Estimated by a model fitted to DFT

{"compound": "Hf5Ge3(10-11) (P6_3/mcm) with a TiSi2(111) (Fddd) overlayer", "method": "ML-estimated r2SCAN+rVV10", "W_sep [J m⁻²]": 3.2}
{"compound": "Pm-3m AuZn(111) on P6/mmm HfB2(10-11)", "method": "ML-estimated r2SCAN+rVV10", "W_sep [J m⁻²]": 2.6}
{"compound": "Cu3Al(001) (Pmmn) with a Co2B(110) (I4/mcm) overlayer", "method": "ML-estimated r2SCAN+rVV10", "W_sep [J m⁻²]": 3.9}
{"compound": "SrTe(100) (Fm-3m) with a Mo3Ge(100) (Pm-3n) overlayer", "method": "ML-estimated r2SCAN+rVV10", "remark": "this method failed a lab check: work of separation", "W_sep [J m⁻²]": 1.3}
{"compound": "RuO2(101) (P4_2/mnm) with a Mo2GaC(0001) (P6_3/mmc) overlayer", "method": "ML-estimated r2SCAN+rVV10", "W_sep [J m⁻²]": 4.5}
{"compound": "Cmcm YSi(010) on P-3m1 La2O3(01-11)", "method": "ML-estimated r2SCAN+rVV10", "remark": "this method failed a lab check: work of separation", "W_sep [J m⁻²]": 1.3}
{"compound": "ZnGeAs2(110) (I-42d) with a GeO2(110) (P4_2/mnm) overlayer", "method": "ML-estimated r2SCAN+rVV10", "W_sep [J m⁻²]": 0.5}
{"compound": "Ca4As2O(001) (I4/mmm) with a BaPd(010) (Cmcm) overlayer", "method": "ML-estimated r2SCAN+rVV10", "remark": "this method failed a lab check: work of separation", "W_sep [J m⁻²]": 1}
{"compound": "Cmcm NiB(010) on Fm-3m Co(111)", "method": "ML-estimated r2SCAN+rVV10", "W_sep [J m⁻²]": 3.8}
{"compound": "SrNbO3(100) (Pnma) with a Zr3Te(110) (I-4) overlayer", "method": "ML-estimated r2SCAN+rVV10", "W_sep [J m⁻²]": 2.5}
{"compound": "Pa-3 PdSb2(100) on Fm-3m NiO(100)", "method": "ML-estimated r2SCAN+rVV10", "remark": "this method failed a lab check: work of separation", "W_sep [J m⁻²]": 0.9}
{"compound": "AgAlO2(10-10) (P6_3/mmc) with an AlAs(110) (F-43m) overlayer", "method": "ML-estimated r2SCAN+rVV10", "W_sep [J m⁻²]": 1.1}
{"compound": "AgGaSe2(110) (I-42d) with an Al(111) (Fm-3m) overlayer", "method": "ML-estimated r2SCAN+rVV10", "remark": "this method failed a lab check: work of separation", "W_sep [J m⁻²]": 0.8}
{"compound": "CdSnP2(110) (I-42d) with a Rb2Te(110) (Fm-3m) overlayer", "method": "ML-estimated r2SCAN+rVV10", "W_sep [J m⁻²]": 0.6}
{"compound": "Re(0001) bonded to quartz-type SiO2(0001)", "method": "ML-estimated r2SCAN+rVV10", "remark": "this method failed a lab check: a work of adhesion's change between two substrates", "W_sep [J m⁻²]": 0.4}
{"compound": "ZnSe(110) (F-43m) with a ThP(100) (Fm-3m) overlayer", "method": "ML-estimated r2SCAN+rVV10", "remark": "this method failed a lab check: work of separation", "W_sep [J m⁻²]": 0.7}